TlFrS$_{2}$ (space group #166) by ML-r2SCAN → predicted E$_{g}$ 1.06 eV
NiAl deposited on AlP(001) by ML-r2SCAN → specific interface energy γ$_{i}$ 1.38 J/m²
amorphous Al–Hf–Si–O (22.2 at.% Al, 8.1 at.% Hf, 6.7 at.% Si and 63 at.% O) by ML-r2SCAN+rVV10 (remark: a learned potential made the glass) → density 4.66 g/cm3
amorphous Sc$_{0.7}$Zr$_{0.3}$O$_{1.2}$N$_{0.3}$ on top of Si by ML-r2SCAN with hybrid band edges (remark: a learned potential made the glass; this method failed a lab check) → conduction-band offset ΔE$_{c}$ (barrier for electrons) 1.15 eV